Machine-learning estimates, not calculations

Compound; System; Method; Remark; (5+/4+) level relative to the valence band maximum [eV]
baddeleyite-type HfO2; iron–sulfur complex (Fe_i–S_O); ML-HSE06 hybrid DFT; shallow levels aren't counted; 1.29